# Learned estimates of DFT results for known or invented materials (not calculations)

| compound | symmetry | method | G-modulus [GPa] |
|---|---|---|---|
| Sc2Nb3Al4 | Pnma, #62 | ML-LDA | 66 |